Estimated by a model fitted to DFT

| Compound | Case | Method | Remark | +5/+3 charge-state transition energy above the VBM [eV] |
|---|---|---|---|---|
| baddeleyite-type HfO2 | Br_O-C_O complex | ML-HSE06 | shallow levels aren't counted | 2.49 |